compound	symmetry	case	functional	tensile surface stress averaged over directions [N/m]
(100)-oriented BaPtSi surface	P2_13, No. 198	-	ML-DFT-r2SCAN	0.39
CoFeO(PO4)	Pnma, No. 62	(010) surface	ML-r²SCAN+U	1.32
PrPtZn2	Pmmn	(111) surface	ML-DFT-r2SCAN	1.03
(11-1)-oriented AgAl5S8 surface	P-1, No. 2	-	ML-DFT-r2SCAN	0.88
Y2O2(O2)	C2/m, No. 12	(11-1) surface	ML-DFT-r2SCAN	1.81
(100)-oriented La3Co5Ag3Sn3Os surface	Pnma, No. 62	-	ML-DFT-r2SCAN	0.93
(100)-oriented Ca4PdGe4 surface	C2/c, No. 15	-	ML-DFT-r2SCAN	0.72
(111)-oriented Ca3Pt3Al surface	Pmmm, No. 47	-	ML-DFT-r2SCAN	0.99